Learned estimates of DFT results (not calculations).

Within ML-r2SCAN+rVV10, the RuAl(110)/RuB2(110) (ruthenium diboride type) interface (remark: this method failed a lab check) is found to have a work of separation of 4.33 J/m².

Within ML-r2SCAN+rVV10, Fm-3m NiSi2(111) on Pn-3m SiC2N4(111) (remark: this method failed a lab check) is found to have a work of separation of 1.05 J/m².

La2Mg2Si3Mo (space group Pmmm) was studied in ML-r²SCAN, where its plasma frequency equals 2.44 eV.

OsB2 on 6H-SiC(000-1) was studied in ML-r²SCAN, where its interface energy equals 1.92 J/m².

Within an ML model of a learned potential, amorphous As8Sb23Se61Te8 is found to have a density of 5.00 g/cm³.

the Ca2Si(001)/SrMg2Bi2(0001) heterojunction was studied in ML-r2SCAN+rVV10 with HSE06 band edges, where its valence offset (film less substrate) equals 0.10 eV.

Within ML-HSE06+SOC, an AlAs1−xPx (x = 0.6875)/AlAs1−xPx (x = 0.4375) heterostructure, coherently strained to (110)-oriented Ge (remark: this method failed a lab check) is found to have a hole barrier from the first layer into the second of -0.08 eV.

Within ML-r2SCAN+rVV10, monolayer BiOCl on Mg(0001) is found to have a unrelaxed work of separation of 0.33 J/m².

the Sr3P2O8(0001)/SrGd2O4(101) heterojunction was studied in ML-r2SCAN+rVV10 with HSE06 band edges (remark: 4f levels left out), where its valence offset (film less substrate) equals -0.91 eV.

Within ML-r2SCAN+rVV10, the Pt(001)/Si-terminated RuSi(111) (caesium chloride type) interface (remark: this method failed a lab check) is found to have a work of separation of 4.18 J/m².

PbSiSe4 (space group No. 112) was studied in ML-r2SCAN+rVV10, where its hole mass equals 0.91 m_e.

Within ML-r2SCAN with HSE06 band edges, a Na vacancy defect in Rb2Na4Cu3P3 (space group No. 57) (remark: further charges may be stable) is found to have a transition level above valence band (0/-1) of 0.18 eV.

Within ML-r2SCAN with HSE06 band edges, an I-for-Te substitution in Tl2ThTe3 (space group No. 12) (remark: further charges may be stable) is found to have a transition level above valence band (+1/0) of 1.44 eV.

Within ML-HSE, SmY4Zn2Si2Ag2 (space group P4mm) (remark: 4f levels left out) is found to have a predicted band gap of 0.00 eV.

Within ML-r²SCAN, In2La4Ni3N6 (space group No. 107) is found to have an energy of formation of -0.87 eV per atom.

a β-(InxGa1−x)2O3 (x = 0.25)/β-(InxGa1−x)2O3 (x = 0.125) heterostructure, coherently strained to (010)-oriented β-Al0.75In0.5Ga0.75O3 was studied in an ML model of a dielectric-dependent hybrid+SOC (remark: this method failed a lab check), where its hole barrier from the first layer into the second equals 0.04 eV.